Output of a DFT surrogate for materials that may not exist (not calculations).

## KNa2AuO3 (Pmmn)
ML-r2SCAN shifted to the HSE06 gap results
nc(589 nm): 1.91